# Learned estimates of DFT results for materials that may not exist

compound  space group  system  method  remark  formation energy with Fermi level in mid gap [eV]
Ag2HgSiS4  Pc  Si vacancy, in the growth that favours it most  ML-r²SCAN with HSE06 band edges  further charges may be stable  1.80
Al2GeS  I-42d, #122  hydrogen interstitial, at the defect's most favorable μ limit  ML-r²SCAN with HSE06 band edges  further charges may be stable  1.40
Ca2ZnAsP  P21/m, #11  arsenic-on-calcium antisite, at the defect's most favorable μ limit  ML-r²SCAN with HSE06 band edges  further charges may be stable  2.06
Zr2WO4(PO4)2 (zirconium tungsten phosphate)  Pbcn, #60  terbium replacing zirconium, at the defect's most favorable μ limit  ML-r²SCAN with HSE06 band edges  further charges may be stable  1.15